Surrogate-model predictions

WC-type MoP(10-11) covered by anti-ThCr2Si2-type Gd<sub>2</sub>BiO<sub>2</sub>(101) / ML-predicted r2SCAN+rVV10 / work of separation 1.89 J m-2
β-WP<sub>2</sub>(010) covered by hcp Os(10-11) / ML-predicted r2SCAN+rVV10 / work of separation 3.86 J m-2
fcc Au(111) covered by orthorhombic Pd<sub>3</sub>Te<sub>2</sub>(110) / ML-predicted r2SCAN+rVV10 / work of separation 1.77 J m-2
I4/m Ba2CaWO6(110) on I-42m Cu2CdSnTe4(001) / ML-predicted r2SCAN+rVV10 / work of separation 0.89 J m-2
fcc Rh(111) covered by monoclinic Nb<sub>6</sub>C<sub>5</sub>(11-1) / ML-predicted r2SCAN+rVV10 / work of separation 4.16 J m-2
P63/mmc LiO(10-12) on F-43m CdTe(100) / ML-predicted r2SCAN+rVV10 / work of separation 0.96 J m-2
Pnma MoGe2(001) on F-43m ZnSe(110) / ML-predicted r2SCAN+rVV10 (remark: this method failed a lab check: work of separation) / work of separation 1.03 J m-2
fcc Pt(111) covered by hexagonal Zr<sub>3</sub>Al<sub>3</sub>C<sub>5</sub>(0001) / ML-predicted r2SCAN+rVV10 / work of separation 4.44 J m-2
P63/mmc Ru(0001) on P63/mmc Mg(10-10) / ML-predicted r2SCAN+rVV10 / work of separation 2.93 J m-2
tetragonal InGaAs<sub>2</sub>(001) [zincblende (100)] covered by trigonal Ta<sub>2</sub>C(01-11) / ML-predicted r2SCAN+rVV10 (remark: this method failed a lab check: work of separation) / work of separation 1.93 J m-2
bcc Na(110) covered by tetragonal FePt(001) / ML-predicted r2SCAN+rVV10 / work of separation 1.75 J m-2
hexagonal SrPd<sub>5</sub>(11-21) covered by hexagonal Hf(10-10) / ML-predicted r2SCAN+rVV10 / work of separation 4.26 J m-2
Ta(110)/YSi(111) / ML-predicted r2SCAN+rVV10 (remark: this method has passed no lab check, and failed one on pairs that react) / work of separation 3.16 J m-2
monoclinic AlNbO<sub>4</sub>(001) covered by hexagonal YB<sub>2</sub>(10-11) / ML-predicted r2SCAN+rVV10 (remark: this method failed a lab check: work of separation) / work of separation 1.2 J m-2
monoclinic MoO<sub>2</sub>(100) covered by oP<sub>10</sub>-CrB<sub>4</sub>(001) / ML-predicted r2SCAN+rVV10 / work of separation 2.55 J m-2
bcc Nb(100) covered by monoclinic Ni<sub>3</sub>Sn<sub>4</sub>(100) / ML-predicted r2SCAN+rVV10 / work of separation 3.85 J m-2
Bi(0001)/V<sub>2</sub>C(110) / ML-predicted r2SCAN+rVV10 (remark: this method has passed no lab check, and failed one on pairs that react) / work of separation 2.04 J m-2
cubic TiPtGe(100) covered by C15 ZrW<sub>2</sub>(100) / ML-predicted r2SCAN+rVV10 (remark: this method failed a lab check: work of separation) / work of separation 4.35 J m-2
cubic TiCoSb(110) covered by tetragonal CuInSe<sub>2</sub>(110) / ML-predicted r2SCAN+rVV10 / work of separation 2.03 J m-2
I4/mmm Pt2Si(112) on Fm-3m YSe(100) / ML-predicted r2SCAN+rVV10 / work of separation 2.28 J m-2
P63/mmc Hf(10-10) on P63/mmc Zr2InN(10-10) / ML-predicted r2SCAN+rVV10 / work of separation 2.98 J m-2
Na(110)/LiTaO<sub>3</sub>(10−10) / ML-predicted r2SCAN+rVV10 (remark: this method failed a lab check: a work of adhesion's change between two substrates) / work of separation 0.77 J m-2
cubic Cu<sub>3</sub>NbSe<sub>4</sub>(100) covered by tetragonal Zn<sub>3</sub>P<sub>2</sub>(001) / ML-predicted r2SCAN+rVV10 / work of separation 0.85 J m-2
C15 ScNi<sub>2</sub>(111) covered by hexagonal WN(0001) / ML-predicted r2SCAN+rVV10 / work of separation 6.1 J m-2